# Properties predicted by machine learning for known or invented materials (not simulated directly)

When the interface between HfSi2 and Ga2AsSb (110) is calculated with ML-DFT-r2SCAN, the interface energy E_int is 0.7 J/m2.

We ran ML-DFT-r2SCAN on the interface between VIr3 and InAs (001) and found that its interface energy E_int is 1.3 J/m2.

We ran ML-DFT-r2SCAN on the interface between PdSn4 and GaP (001) and found that its interface energy E_int is 0.7 J/m2.

When the interface between La2Sn5 and 6H-SiC (000-1) is calculated with ML-DFT-r2SCAN, the interface energy E_int is 1.5 J/m2.

We ran ML-DFT-r2SCAN on BaSi6 on Si(110) and found that its interface energy E_int is 0.4 J/m2.

We ran ML-DFT-r2SCAN on the interface between ErPt3 and Ge (111) and found that its interface energy E_int is 0.2 J/m2.

When the interface between NbB and AlN (10-10) is calculated with ML-DFT-r2SCAN, the interface energy E_int is 3.0 J/m2.

We ran ML-DFT-r2SCAN on the interface between TaB2 and Si (111) and found that its interface energy E_int is 1.3 J/m2.

When Pt5Ga3 on CdS(000-1) is calculated with ML-DFT-r2SCAN, the interface energy E_int is 0.8 J/m2.

When the interface between MgPd and ZnO (000-1) is calculated with ML-DFT-r2SCAN, the interface energy E_int is -0.9 J/m2.

When Ir2P on InAlP2(110) is calculated with ML-DFT-r2SCAN, the interface energy E_int is 0.7 J/m2.

When the interface between V and F-terminated diamond (111) is calculated with ML-DFT-r2SCAN, the interface energy E_int is -3.2 J/m2.